Q: What does ML-r2SCAN+rVV10 with HSE06 band edges give for the AuAl$_2$(111)–ML WSSe (Se side down) interface (remark: this method failed a lab check)?
A: The φ$_{Bn}$ is 0.86 eV.